Surrogate-model predictions

Compound	Theory	Remark	Work of separation [J m⁻²]
BaSb$_2$O$_6$(10$\bar{1}$2)/CaCN$_2$(01$\bar{1}$2) interface	ML-estimated r2SCAN+rVV10	-	0.97
Y(0001)/LiCl(110)	ML-estimated r2SCAN+rVV10	this method failed a lab check: a work of adhesion's change between two substrates	0.73
WS$_2$(0001)/SrCaSi(001) interface	ML-estimated r2SCAN+rVV10	-	0.75
LiPd(10$\bar{1}$0)/Ge(100) interface	ML-estimated r2SCAN+rVV10	this method failed a lab check: work of separation	3.07
Pt(110)/K$_2$PdCl$_4$(100) interface	ML-estimated r2SCAN+rVV10	this method failed a lab check: work of separation	0.87
Fm-3m TmN(100) on R-3m RbLaO2(10-14)	ML-estimated r2SCAN+rVV10	-	0.68
HfSi(001)/BaTe(100) interface	ML-estimated r2SCAN+rVV10	this method failed a lab check: work of separation	0.76
TaC(100)/Nb$_4$N$_5$(100) interface	ML-estimated r2SCAN+rVV10	-	1.97
SrMg(110)/NaErS$_2$(10$\bar{1}$4) interface	ML-estimated r2SCAN+rVV10	this method failed a lab check: work of separation	0.97
Ni$_3$P(100)/K$_2$HgO$_2$(001) interface	ML-estimated r2SCAN+rVV10	this method failed a lab check: work of separation	0.5
ScSi(001)/B(01$\bar{1}$2) interface	ML-estimated r2SCAN+rVV10	this method failed a lab check: work of separation	3.04
HfMo$_2$(110)/Mo$_3$B$_2$(110) interface	ML-estimated r2SCAN+rVV10	-	5.84
Pm-3m Ca3SnO(100) on P-3m1 BaMg2Bi2(10-11)	ML-estimated r2SCAN+rVV10	-	0.86
LaS(100)/PtSn(10$\bar{1}$1) interface	ML-estimated r2SCAN+rVV10	-	2.06
Sr$_2$Nb$_5$O$_9$(001)/LaSb(100) interface	ML-estimated r2SCAN+rVV10	-	0.87
trigonal SiO$_2$(10$\bar{1}$1)/NaYS$_2$(10$\bar{1}$1) interface	ML-estimated r2SCAN+rVV10	-	1.31